Mo2Ni3Ir4(010) slab (C2/m, #12) / ML-r2SCAN / surface formation energy: 2.75 J/m²
SrCdMgSb2(01-11) slab (P3m1, #156) / ML-r2SCAN / surface formation energy: 0.43 J/m²
ZnBeS2(320) slab (Pna21, #33) / ML-r2SCAN+rVV10 / surface formation energy: 0.72 J/m²
double perovskite Ca2ScTaO6(10-1) slab / ML-r2SCAN / surface formation energy: 1.40 J/m²
Tl4Cu5Sc9Ta18(0001) slab (P31m, #157) / ML-r2SCAN+rVV10 / surface formation energy: 1.58 J/m²
La2Cu4AuSn3(110) slab (P-4m2, #115) / ML-r2SCAN / surface formation energy: 1.09 J/m²
VS(10-10) slab (P-6m2, #187) / ML-r2SCAN+rVV10 / surface formation energy: 1.55 J/m²
YZr23Co6Ru3(015) slab (Immm, #71) / ML-r2SCAN / surface formation energy: 1.85 J/m²
Cu2CaCl6(001) slab (C2/m, #12) / ML-r2SCAN+U / surface formation energy: 0.06 J/m²
Fe2RhGa(100) slab (F-43m, #216) / ML-r2SCAN / surface formation energy: 2.11 J/m²
AcPd2Bi2(10-3) slab (P21/m, #11) / ML-r2SCAN+rVV10 / surface formation energy: 0.91 J/m²
Al2Ho5N3(10-11) slab (R-3m, #166) / ML-r2SCAN / surface formation energy: 1.38 J/m²
YRh3PtB(10-10) slab (P6/mmm, #191) / ML-r2SCAN / surface formation energy: 1.98 J/m²
Ti4WC5(02-21) slab (R-3m, #166) / ML-r2SCAN / surface formation energy: 2.54 J/m²
Fe3Zn3Ge2(10-1) slab (P-1, #2) / ML-r2SCAN / surface formation energy: 1.10 J/m²
Rb2GeS3(010) slab (C2/m, #12) / ML-r2SCAN / surface formation energy: 0.19 J/m²